Estimated by a model fitted to DFT

1. rutile TiO2, Bi interstitial migration, q = +5: surrogate r²SCAN migration barrier 1.72 eV